ML estimates for materials that may not exist (not simulated directly).

According to ML-HSE06 hybrid DFT, Ba3AgBiO6 in R-3c (remark: without LO-TO splitting) has a highest-frequency Γ mode without LO–TO splitting of 565 cm^-1.